Estimates from a network trained on simulations for real and hypothetical materials

- rhombohedral Mg4NiAg2 intermetallic in No. 166: ML-r2SCAN estimated energy gap 0.00 eV
- BaAl8V10In3Sn in P63/mmc: ML-r2SCAN estimated energy gap 0.00 eV
- TiV7Cr7B21W3 in P-62m: ML-r2SCAN estimated energy gap 0.00 eV
- BaSc2Cu3 in P6/mmm: ML-r2SCAN estimated energy gap 0.00 eV
- tetragonal ordered Sr0.5Ca0.5Bi2O4 in No. 80: ML-r2SCAN estimated energy gap 2.16 eV
- Mo3CrBr2Ti6 in P-1: ML-r2SCAN+U estimated energy gap 0.00 eV
- orthorhombic Zr5TaRu6 intermetallic in No. 71: ML-r2SCAN estimated energy gap 0.00 eV
- Y4TlS2 in Cmcm: ML-r2SCAN+rVV10 estimated energy gap 0.00 eV
- monoclinic La4Mg5P (lanthanum magnesium phosphide) in No. 10: ML-r2SCAN estimated energy gap 0.00 eV
- orthorhombic SrHgS2 (strontium mercury sulfide) in No. 58: ML-r2SCAN estimated energy gap 2.39 eV
- cubic CuAu3Te4 (copper gold telluride) in No. 215: ML-r2SCAN estimated energy gap 0.00 eV
- monoclinic Cu3AlS4 (copper aluminum sulfide) in No. 10: ML-r2SCAN estimated energy gap 0.00 eV
- AgNbSiS4 in P21/c: ML-r2SCAN+rVV10 estimated energy gap 0.04 eV
- orthorhombic ZrTiCuZn intermetallic in No. 28: ML-r2SCAN estimated energy gap 0.00 eV
- triclinic Zr2Sn3S10 (zirconium tin sulfide) in No. 2: ML-rev-vdW-DF2 estimated energy gap 0.62 eV
- triclinic C9H21P in No. 2: ML-r2SCAN+rVV10 estimated energy gap 4.79 eV